Machine-learning estimates, not calculations

[surrogate r²SCAN+rVV10] P6₃/mmc Pr(0001) on top of Fddd TiSi₂(010): separation work = 2.7 J/m^2
[surrogate r²SCAN+rVV10] Fm3̄m Al(110) on top of P6₃/mmc Nb₂GaC(0001): separation work = 3.8 J/m^2
[surrogate r²SCAN+rVV10] Im3̄m Nb(100) on top of Fm3̄m PtSn₂(111): separation work = 2.5 J/m^2
[surrogate r²SCAN+rVV10] R3̄m Sb(0001) on top of Fdd2 Au₂O₃(100) (remark: this method failed a lab check: work of separation): separation work = 2.4 J/m^2
[surrogate r²SCAN+rVV10] Hf(0001) deposited on RuB₂(110) (remark: this method has passed no lab check, and failed one on pairs that react): ideal work of separation (W_sep) = 5.4 J/m^2
[surrogate r²SCAN+rVV10] Pm3̄m TiIr₃(111) on top of Pnma LaGaO₃(110) (remark: this method failed a lab check: work of separation): separation work = 1.9 J/m^2
[surrogate r²SCAN+rVV10] Cmcm VB(001) on top of I4/mmm Bi₂O₂Se(101) (remark: this method failed a lab check: work of separation): separation work = 1.7 J/m^2
[surrogate r²SCAN+rVV10] Fm-3m Co2MnGa(100) on I-42m Cu2CdSnTe4(001) (remark: this method failed a lab check: work of separation): separation work = 2.1 J/m^2
[surrogate r²SCAN+rVV10] I4̄2d AgGaS₂(101) on top of P4₂/mnm GeO₂(100): separation work = 0.3 J/m^2
[surrogate r²SCAN+rVV10] Fd-3m LaMg2(100) on Pm-3m RuAl(100): separation work = 3.9 J/m^2
[surrogate r²SCAN+rVV10] Im3̄m Ra(110) on top of P6₃mc AlN(112̄0) (remark: this method failed a lab check: work of separation): separation work = 0.9 J/m^2
[surrogate r²SCAN+rVV10] P21/c MoO2(10-1) on Fd-3m LaRu2(110): separation work = 2.4 J/m^2